Estimates, from a fitted model

# ML-estimated θ_D [K]; ML-estimated linear thermal expansion coefficient [10⁻⁶/K]; ML-estimated polycrystalline shear modulus [GPa]; ML-estimated melting point [K]; ML-estimated atomic volume Ω [Å³]
Fd-3m MoRe2, 360, 6.6, 129, 2700, 15.1
Eu3Co4Bi13, 150, 17.2, 22.6, 890, 26
Pd17S15, 300, 8.6, 38.9, 1300, 16.9
TaHf0.94Pr0.06Nb, 190, 6.4, 37.9, 2200, 19.9
HfTaTiVZr, 200, 6.9, 35.6, 1700, 19.1
CuIr2Te3.9S0.1, 160, 10.2, 24.9, 1200, 23
ZrSe, 350, 10.1, 66, 2200, 19.9
I4/mmm BaCr2P2, 350, 13.5, 41.6, 1700, 19.6
Mn3PdP, 330, 14.6, 58, 1300, 14.0
YGaGe, 330, 14.6, 45.3, 1500, 20
NbSeV, 340, 10.6, 62, 1900, 16.6
GdNi4, 330, 10.9, 62, 1700, 14.0
HfMgSb2, 240, 11.8, 34.4, 1500, 25
MgCuN, 480, 12.6, 66, 1500, 11.9
Ba5S4O, 220, 14.4, 25.0, 2000, 30
RbLi3W4S12, 230, 20.1, 19.2, 1100, 21
Ga2Co, 410, 14.1, 70, 1100, 14.3
Au9Mn3P7Pr2, 210, 14.6, 33.9, 1200, 18.1
Sr3ZnPdO6, 410, 13.0, 58, 1700, 13.5
EuNi2, 240, 14.1, 38.5, 1400, 16.0
BaO2Sn, 240, 12.7, 25.3, 1400, 20
P4/mmm SiCoRu2, 390, 9.6, 98, 1700, 12.4
Ce0.1Sm0.9Al10Ru2, 430, 12.0, 68, 1600, 16.7
TiGa2, 430, 14.3, 70, 1400, 15.8
TiGe3, 420, 14.0, 76, 1200, 16.4
I4mm SrGa3Rh, 280, 15.4, 39.0, 1200, 19.7
Cd(AlGe)2, 280, 14.9, 29.1, 900, 21
DyMn6In6, 300, 17.1, 47.6, 1300, 18.5
SrSi3, 410, 13.5, 39.8, 1200, 21
Ce7Co3P3O9, 350, 12.4, 54, 2100, 15.9
Cr17S15, 370, 14.3, 39.7, 1600, 14.9
Cr6Mo6C, 450, 6.7, 106, 2000, 13.1